Properties predicted by machine learning for materials that may not exist (not simulated directly)

Ru(0001) on BeAl2O4(100) (olivine structure) by ML-r2SCAN+rVV10 with HSE06 band edges -> Schottky barrier to the conduction band 5.27 eV
Ni(001) on TeO2(100) (paratellurite structure) by ML-r2SCAN+rVV10 with HSE06 band edges -> Schottky barrier to the conduction band 2.06 eV
interface between Sb(0001) and BeAl2O4(100) by ML-r2SCAN+rVV10 with HSE06 band edges -> Schottky barrier to the conduction band 5.38 eV
interface between Ir(111) and corundum-structured Ga2O3(11−20) by ML-r2SCAN+rVV10 with HSE06 band edges -> Schottky barrier to the conduction band 1.27 eV
interface between Au(001) and Ca-terminated CaZrO3(010) by ML-r2SCAN+rVV10 with HSE06 band edges -> Schottky barrier to the conduction band 2.83 eV
interface between Au(111) and B2O3(01−11) by ML-r2SCAN+rVV10 with HSE06 band edges -> Schottky barrier to the conduction band 3.85 eV
Cr(110) on MgTiO3(10−14) (ilmenite structure) by ML-r2SCAN+rVV10 with HSE06 band edges -> Schottky barrier to the conduction band 0.83 eV
interface between Nb(110) and MgWO4(010) by ML-r2SCAN+rVV10 with HSE06 band edges -> Schottky barrier to the conduction band 0.51 eV